Estimates, from a fitted model

# ML-estimated static dielectric constant; ML-estimated fundamental band gap [eV]; ML-estimated indentation hardness [GPa]
GdNbSe6Ti = 29, 0.41, 2.1
Sn2SiTeO6 = 11, 3.13, 6.1
BiCsMoO8S = 19, 3.00, 2.7
Ge3O12Y4 = 10, 5.47, 8
MnO8Ta2Zr = 25, 3.15, 7.7
Br2CH10Na3O11V2 = 5.9, 2.91, 1.9
Lu0.1Sc0.9FeO3 = 25, 2.02, 9
BaF10N2P2W = 5.5, 2.58, 3.2
MgGeNb2O8 (P2/c) = 19, 4.25, 10
Na1.74Ag0.26MoO4 = 7.4, 3.35, 2.8
O9Si3SnSr (P-6c2) = 7.3, 5.99, 7.7
Cu3O4 = 12, 1.19, 5.6
DyLaO3 = 28, 5.45, 6.6
Al3Ca4O16SSm3 = 15, 6.03, 8
YbZrVO6 (Pbcn) = 20, 3.51, 9
I3Ir = 6.8, 1.47, 1.6
BaCr2K2O8 = 10, 2.70, 2.4
As2Ba3C6FeO21 = 7.8, 3.31, 3.4
SbTiAlO6 (P42/mnm) = 20, 3.46, 13
K2Sb4Zn5 = 18, 0.39, 1.7
Ca2O10Si2SnTi (P-1) = 19, 3.77, 6.7
LiAl6GaSi3Te17 = 12, 1.45, 2.6
HoNNbO6 = 14, 3.50, 3.6
Sr3PSb = 21, 1.29, 2.4
EuO6SbSi (Pbcn) = 12, 3.50, 11
K2Li3InO4 = 10, 4.25, 2.8
Ba2H2O3 = 15, 4.85, 2.8
Ba3HgO9Ta2 = 45, 3.70, 7.1
ErTiVO6 = 18, 2.85, 6.6
ISbSn = 38, 1.05, 0.9
Na2O13Te4 = 13, 2.66, 4.6
AlNdS3 = 19, 2.70, 3.7